crystal  symmetry  case  theory  remark  result
Fdd2 PtF4(100) on P21/m ZrS3(001)  -  -  ML-r²SCAN+rVV10 with HSE06 band edges  -  valence band lineup (PtF4 measured from ZrS3) -1.72 eV
Mn13Y10C18  I-43m, #217  -  ML-DFT (r2SCAN)  -  B0 140 GPa
Ta3Al2HSe6  P6_3/mcm, #193  -  ML-DFT-PBEsol  -  ΔHf -0.73 eV/atom
Ga4Hf5O16  C2/m  Hf vacancy, in the growth that favours it most  ML-r²SCAN with HSE06 band edges  further charges may be stable  defect formation energy at mid-gap 4.04 eV
crystalline Nb3Mg/Al2O3 stack, with 4.5 interfacial O atoms per nm²  -  -  ML-DFT (r2SCAN)  a learned potential made the glass; this method failed a lab check  metal gate effective work function 3.75 eV
HfMgN2(0001) surface  R-3m, #166  -  ML-DFT (r2SCAN)  -  ionization potential (IP) 3.37 eV
amorphous Ta–Sc–O–N (23.9 at.% Ta, 11.8 at.% Sc, 37.9 at.% O and 26.4 at.% N)  -  -  ML-r²SCAN with HSE06's shift  a learned potential made the glass; this method failed a lab check  estimated Eg (Tauc) 3.35 eV
Rh3Co4  I4/mmm, #139  -  ML-DFT (r2SCAN)  -  Drude plasma energy ħΩ_p 6.40 eV